These calculated values have been blurred a little, so none is exact

According to approximate DFT (r2SCAN), Mn migration by the interstitial mechanism in SiC (F-43m) (3C, charge +2, unpaired electrons: 5) has an E_mig for 3D diffusion of 1.97 eV. According to approximate hybrid DFT (HSE06), antisite P on the In sublattice complexed with antisite P on the In sublattice (P_In–P_In) in InP has an association energy (p-type limit, E_F = E_v, positive means attraction) of -0.86 eV. According to approximate hybrid DFT (HSE06), a Ca dopant on a Zr site complexed with a N dopant on an O site (Ca_Zr–N_O) in monoclinic O2Zr (P2_1/c) (remark: the host may rearrange around N_O(+3)) has an association energy ((Ca_Zr–N_O)⁺ formed from Ca_Zr²⁻ + N_O³⁺, positive means attraction) of 2.21 eV. According to approximate hybrid DFT (HSE06), an Al dopant on a Mg site complexed with an Al dopant on a Mg site (Al_Mg–Al_Mg) in MgO (remark: at or just beyond a band edge in HSE06) has an E(2+/0) - E_VBM of 6.48 eV. According to approximate DFT (r2SCAN), N interstitial migration in monoclinic HfO2 (P2_1/c) (q=+3) has a migration energy in the (1 0 0) plane of 1.95 eV. According to approximate hybrid DFT (HSE06), Zr on In's site next to interstitial O in bixbyite In2O3 (Ia-3) has an E(+/-) - E_VBM of 1.83 eV. At the approximate hybrid DFT (HSE06) level, As on C's site next to N on C's site in C (Fd-3m) shows an association energy ((As_C–N_C)²⁺ formed from As_C⁺ + N_C⁺, positive means attraction) of -0.1 eV. At the approximate hybrid DFT (HSE06) level, an Al dopant on a Hf site complexed with a Sr dopant on a Hf site (Al_Hf–Sr_Hf) in monoclinic HfO4Zr (Pc) (ordered mixed crystal) (remark: the host may rearrange around Al_Hf–Sr_Hf(0); the host may rearrange around Al_Hf–Sr_Hf(-1)) shows an E(0/-) - E_VBM of 0.56 eV. At the approximate DFT (r2SCAN) level, Zr interstitial migration in ordered zinc-blende As2GaIn (P-4m2) (q=+2) shows a migration energy in the (0 0 1) plane of 1.09 eV. According to approximate hybrid DFT (HSE06), an As dopant on a N site complexed with a Fe dopant on a Ga site (As_N–Fe_Ga) in GaN has an E(0/-) - E_VBM of 1.82 eV. At the approximate hybrid DFT (HSE06) level, a Ga dopant on an Al site complexed with a Ga dopant on an Al site (Ga_Al–Ga_Al) in AlN shows an association energy (E_F = E_v + E_g/2, positive means attraction) of -0.38 eV. At the approximate hybrid DFT (HSE06) level, Ge interstitial migration in zircon-type HfO4Si (I4_1/amd) (q=0) (remark: The lowest form's or the saddle's largest moves, in the smaller cell and then in HSE06, add up to over 0.8 Å, so HSE06's value is less sure) shows a [0 0 1] migration barrier of 0.97 eV. According to approximate hybrid DFT (HSE06), an oxygen divacancy (Va_O–Va_O) in argutite (GeO2) has an association energy ((Va_O–Va_O)²⁺ formed from Va_O⁰ + Va_O²⁺, positive means attraction) of 1.9 eV. At the approximate hybrid DFT (HSE06) level, an Al dopant on a Ti site complexed with a Nb dopant on a Ti site (Al_Ti–Nb_Ti) in rutile (O2Ti) (remark: sensitive to the host's soft mode) shows an E(0/-) - E_VBM of 2.84 eV. At the approximate hybrid DFT (HSE06) level, a Hf dopant on an Al site complexed with a vacant Al site (Hf_Al–Va_Al) in α-Al2O3 (R-3c) shows an E(-/2-) - E_VBM of 1.63 eV. According to approximate hybrid DFT (HSE06), Be interstitial migration in TeZn (q=+2) has an E_mig for 3D diffusion of 0.88 eV. According to approximate hybrid DFT (HSE06), an Al dopant on a Zn site complexed with a Cl dopant on a Se site (Al_Zn–Cl_Se) in SeZn has an association energy ((Al_Zn–Cl_Se)²⁺ formed from Al_Zn⁺ + Cl_Se⁺, positive means attraction) of -0.58 eV. According to approximate DFT (r2SCAN), vacancy-assisted diffusion of substitutional La on B sites in zinc-blende BN (F-43m) (q=-3) has an E_mig for 3D diffusion of 4.94 eV.